Predictions of a model fitted to DFT for materials that may not exist (not first-principles results).

film of SrCo on AlN(0001) by ML-r2SCAN → interfacial energy per unit area (γ_int) 1.5 J/m^2
SrTiIr6 [P4/mmm] by ML-r2SCAN → Drude plasma energy ħΩ_p 4.4 eV
AcZn3As3 [C2/m], (30-1) surface by ML-PBEsol → E_vac − EF 4.1 eV
monoclinic Mg₇Nb₂Ni₂Mo₁₆O₃₈ [#15] by ML-r2SCAN+U → bulk modulus K 161 GPa
tetragonal LaNdCuTiO₆ [#123] by ML-r2SCAN+U, with HSE06's ε∞ → static k value 42
orthorhombic Ca₃Al₂As₄ [#62] by ML-HSEsol → static k value 16
trigonal LaInMo₂O₈ [#164] by ML-r2SCAN+U and HSE06 → high-frequency dielectric constant ε∞ 3.3
(122)-oriented orthorhombic Fe₃Ti₁₃ surface [#38] by ML-r2SCAN → E_vac − EF 3.8 eV
monoclinic N₂OF₈ [#13] by ML-HSE06 → predicted energy band gap 7.2 eV
monoclinic La₆Pr₉Ge₂₀Pd₂₀ [#9] by ML-r2SCAN → intrinsic resistivity at 300 K 106 μΩ cm
MnAu3Ge2Si2 [P-3m1], (10-10) surface by ML-RPBE → RPBE adsorption energy of H -0.1 eV
film of Ta₂Ni on InP(100) by ML-r2SCAN with HSE06 band edges (remark: this method failed a lab check) → n-type Schottky barrier height 0.4 eV
tetragonal Sr₂CaB₄Zn₃ [#115] by ML-r2SCAN → Drude plasma energy ħΩ_p 3.7 eV
rhombohedral La₂Sc₁₄Ti₂₁Nb₃Sb₂₄ [#166] by ML-r2SCAN → formation energy -0.8 eV atom⁻¹
amorphous Y-Si-Al-O-N (cation ratio Y:Si:Al = 58:27:15, N/(N+O) = 0.11) by ML-r2SCAN (remark: a learned potential made the glass) → formation energy -3.2 eV atom⁻¹
tetragonal Sc₂CoZn [#123] by ML-r2SCAN → predicted energy band gap 0.0 eV
monoclinic CaGa₂O₄ (calcium gallate) [#14], Mn dopant on a Ga site by ML-HSE06 (remark: further charges may be stable) → (+/0) CTL above the VBM 2.1 eV
solid solution of nickel in rhodium at a temperature of 550 K by ML-r2SCAN → GB segregation free energy -0.2 eV
film of Ca₂N on CdSe(101̄0) by ML-r2SCAN → interfacial energy per unit area (γ_int) -2.0 J/m^2
Cs3Ca2NpO6 [C2/m] by ML-r2SCAN → CBM effective mass 8 m_e
CsYP2Se7 [C2] by ML-r2SCAN+rVV10 → effective mass (holes) 1.5 m_e
orthorhombic CaGeO₃ (calcium metagermanate) [#62], Sb dopant on a Ge site by ML-HSE06 (remark: further charges may be stable) → (+/0) CTL above the VBM 3.9 eV
Ga₇Te₁₀(011̄2) (R32)/RbAu(110) (Pm3̄m), fit 3 by ML-r2SCAN+rVV10 with HSE06 band edges → valence band discontinuity ΔEv (positive if higher in Ga₇Te₁₀) -0.6 eV
tetragonal NaCrInNiBr₃Cl₃ [#123] by ML-r2SCAN → bulk modulus K 29 GPa